Pm-3m KMnF3(100) on Pnna BiTaO4(110) / ML-r²SCAN+rVV10 (remark: this method failed a lab check) / work of separation: 1.0 J m-2
SrTe2 (Pnma) / ML-DD-RSH-CAM with spin-orbit coupling / estimated E_g: 0.8 eV
Pt2GeO6 (P42/mnm) / ML-r²SCAN, quasi-harmonic to first order / r2SCAN-calculated average linear thermal expansivity at T = 300 K: 4 ppm/K
film of Fm-3m PbSe(100) on Pnnm Pd2B(010) / ML-r²SCAN+rVV10 (remark: this method failed a lab check) / work of separation: 1.3 J m-2
Ba (P6/mmm), isolated Ni impurity / ML-r2SCAN / solution enthalpy referenced to the pure solute element: 0.7 eV
diamond(100)–ZrNi2Si2 interface / ML-r2SCAN / interfacial energy σ: 3.9 J m-2
Cu (Fm-3m), isolated Ga impurity / ML-r2SCAN / solution enthalpy referenced to the pure solute element: -0.4 eV
La9LuTl2CoPt2 (Cm), (010) surface / an ML model of the study of adsorption in HSE06+D4 (starting from r²SCAN+rVV10's structures) / S* adsorption energy ΔE_ads (hybrid DFT, HSE06+D4): -3.8 eV
GaAs(100)–Ti2Pd interface / ML-r²SCAN with HSE06 band edges (remark: this method failed a lab check) / n-type barrier height: 0.5 eV
amorphous SiO2/HfO2 with an oxide layer of 50% Dy and 50% Lu / ML-r2SCAN (remark: a learned potential made the glass; this method failed a lab check; the HfO2 is largely crystalline) / ΔVt: -0.31 V
a-La0.17Ge0.42Se0.41 / ML-r2SCAN (remark: a learned potential made the glass) / static k value: 25
C2/m NbAs2(10-1) contact to P-3m1 CaZn2As2(0001) / ML-r²SCAN+rVV10 with HSE06 band edges (remark: this method failed a lab check) / n-type barrier height: 1.2 eV